At the ML-DFT-r2SCAN level, the (10-11) face of Ca3In(BO3)3 (R-3) shows an ionization potential of 5.65 eV.